Predictions of a model fitted to DFT for known or invented materials (not simulated directly):

ErSb/AlGaN2(10-10) was studied in ML-r2SCAN with HSE06 band edges (remark: this method failed a lab check; 4f levels left out), where its Schottky barrier to the conduction band equals 1.72 eV.
IrGe on CdTe(110) was studied in ML-r2SCAN with HSE06 band edges (remark: this method failed a lab check), where its Schottky barrier to the conduction band equals 0.25 eV.
Ti3Cu4 on c-BN(001) was studied in ML-r2SCAN with HSE06 band edges (remark: this method failed a lab check), where its Schottky barrier to the conduction band equals 3.10 eV.
Within ML-r2SCAN with HSE06 band edges, TiPt8 on AlGaN2(000-1) (remark: this method failed a lab check) is found to have a Schottky barrier to the conduction band of 1.89 eV.
Within ML-r2SCAN with HSE06 band edges, Pd2B/AlP(110) (remark: this method failed a lab check) is found to have a Schottky barrier to the conduction band of 0.82 eV.
ErH2 on diamond(111) was studied in ML-r2SCAN with HSE06 band edges (remark: this method failed a lab check; 4f levels left out), where its Schottky barrier to the conduction band equals 4.31 eV.
SrSi on β-Ga2O3(001) was studied in ML-r2SCAN with HSE06 band edges (remark: this method failed a lab check), where its Schottky barrier to the conduction band equals -0.16 eV.
Within ML-r2SCAN with HSE06 band edges, YGa/c-BN(001) (remark: this method failed a lab check) is found to have a Schottky barrier to the conduction band of 3.18 eV.
Within ML-r2SCAN with HSE06 band edges, Be4B/AlAs(110) (remark: this method failed a lab check) is found to have a Schottky barrier to the conduction band of 0.62 eV.
ZrNi3 on GaN(0001) was studied in ML-r2SCAN with HSE06 band edges (remark: this method failed a lab check), where its Schottky barrier to the conduction band equals 1.19 eV.
Ir2Si/GaN(0001) was studied in ML-r2SCAN with HSE06 band edges (remark: this method failed a lab check), where its Schottky barrier to the conduction band equals 1.23 eV.
Within ML-r2SCAN with HSE06 band edges, Nb2Se/GaP(001) (remark: this method failed a lab check) is found to have a Schottky barrier to the conduction band of 1.14 eV.